1. spinel-type zinc gallate (001)–thallium(0001) interface: ML-r2SCAN+rVV10 with HSE06 band edges Schottky barrier Φn 0.70 eV
2. Zn(0001) on SnO2-ended BaSnO3(001) (cubic perovskite structure): ML-r2SCAN+rVV10 with HSE06 band edges Schottky barrier Φn -0.11 eV
3. rock salt-type potassium bromide (001)–platinum(001) interface: ML-r2SCAN+rVV10 with HSE06 band edges Schottky barrier Φn 2.69 eV
4. rock salt-type strontium oxide (110)–beryllium(0001) interface: ML-r2SCAN+rVV10 with HSE06 band edges Schottky barrier Φn 1.37 eV
5. Si-ended X1 oxyorthosilicate-type lanthanum oxyorthosilicate (010)–ruthenium(0001) interface: ML-r2SCAN+rVV10 with HSE06 band edges Schottky barrier Φn 2.34 eV
6. germanium dioxide (100) (rutile type)–platinum(001) interface: ML-r2SCAN+rVV10 with HSE06 band edges Schottky barrier Φn 0.13 eV
7. Ca(001) on Si3N4(10−10) (β-silicon nitride structure): ML-r2SCAN+rVV10 with HSE06 band edges Schottky barrier Φn 3.02 eV
8. rock salt-type lithium fluoride (110)–antimony(0001) interface: ML-r2SCAN+rVV10 with HSE06 band edges Schottky barrier Φn 6.35 eV
9. rock salt-type potassium bromide (110)–antimony(0001) interface: ML-r2SCAN+rVV10 with HSE06 band edges Schottky barrier Φn 3.03 eV
10. rock salt-type strontium oxide (001)–copper(111) interface: ML-r2SCAN+rVV10 with HSE06 band edges Schottky barrier Φn 2.49 eV
11. Pd(111) on SrO(110) (rock salt structure): ML-r2SCAN+rVV10 with HSE06 band edges Schottky barrier Φn 2.37 eV
12. Ga(010) on Sr-ended SrHfO3(101) (orthorhombic perovskite structure): ML-r2SCAN+rVV10 with HSE06 band edges Schottky barrier Φn 2.05 eV
13. rock salt-type lithium chloride (001)–CuPd(110) interface: ML-r2SCAN+rVV10 with HSE06 band edges Schottky barrier Φn 4.14 eV
14. β-YF3-type yttrium fluoride (010)–strontium(001) interface: ML-r2SCAN+rVV10 with HSE06 band edges Schottky barrier Φn 1.95 eV
15. B-type pentoxide-type niobium pentoxide (100)–gold(001) interface: ML-r2SCAN+rVV10 with HSE06 band edges Schottky barrier Φn 0.42 eV
16. rutile-type zinc fluoride (110)–palladium(001) interface: ML-r2SCAN+rVV10 with HSE06 band edges Schottky barrier Φn 1.85 eV
17. monoclinic tungsten trioxide-type tungsten trioxide (010)–titanium nitride (001) interface: ML-r2SCAN+rVV10 with HSE06 band edges Schottky barrier Φn -0.10 eV
18. olivine-type beryllium aluminate (100)–sodium(110) interface: ML-r2SCAN+rVV10 with HSE06 band edges Schottky barrier Φn 3.86 eV
19. orthorhombic perovskite-type yttrium orthoaluminate (001)–CuAu(101) interface: ML-r2SCAN+rVV10 with HSE06 band edges Schottky barrier Φn 3.84 eV
20. Sr-ended orthorhombic perovskite-type strontium hafnate (010)–rhodium(001) interface: ML-r2SCAN+rVV10 with HSE06 band edges Schottky barrier Φn 2.66 eV
21. NiAl(110) on SnO2(110) (rutile structure): ML-r2SCAN+rVV10 with HSE06 band edges Schottky barrier Φn -0.32 eV
22. B-type pentoxide-type niobium pentoxide (111)–silver(001) interface: ML-r2SCAN+rVV10 with HSE06 band edges Schottky barrier Φn 0.49 eV
23. X1 oxyorthosilicate-type lanthanum oxyorthosilicate (−101)–lithium(110) interface: ML-r2SCAN+rVV10 with HSE06 band edges Schottky barrier Φn 1.33 eV
24. lithium metasilicate-type lithium metasilicate (100)–gold(001) interface: ML-r2SCAN+rVV10 with HSE06 band edges Schottky barrier Φn 4.26 eV
25. B-type pentoxide-type tantalum pentoxide (110)–rhodium(111) interface: ML-r2SCAN+rVV10 with HSE06 band edges Schottky barrier Φn 2.14 eV
26. scheelite-type calcium tungstate (001)–CuPd(110) interface: ML-r2SCAN+rVV10 with HSE06 band edges Schottky barrier Φn 1.49 eV
27. TiO2-ended cubic perovskite-type barium titanate (001)–molybdenum(110) interface: ML-r2SCAN+rVV10 with HSE06 band edges Schottky barrier Φn -0.02 eV
28. B-type pentoxide-type tantalum pentoxide (111)–CuZn(110) interface: ML-r2SCAN+rVV10 with HSE06 band edges Schottky barrier Φn 0.98 eV
29. rock salt-type sodium fluoride (110)–silver(111) interface: ML-r2SCAN+rVV10 with HSE06 band edges Schottky barrier Φn 3.86 eV
30. Ni(001) on CaTiO3(100) (orthorhombic perovskite structure): ML-r2SCAN+rVV10 with HSE06 band edges Schottky barrier Φn 0.25 eV
31. β-YF3-type yttrium fluoride (010)–iron(110) interface: ML-r2SCAN+rVV10 with HSE06 band edges Schottky barrier Φn 3.59 eV
32. Zn(0001) on LiCl(001) (rock salt structure): ML-r2SCAN+rVV10 with HSE06 band edges Schottky barrier Φn 3.94 eV